Machine-learning estimates, not calculations

ML-estimated HSE06 predicts that one F atom in an interstitial position paired with the Li_i defect at nearest-neighbour distance in polar orthorhombic HfO2 (remark: shallow levels aren't counted) has a (0/-2) level measured from the valence band maximum of 5.63 eV.
ML-r2SCAN predicts that vanadium migration by the interstitial mechanism in SiC (P63mc) (4H, charge 0) has a migration barrier of 2.81 eV.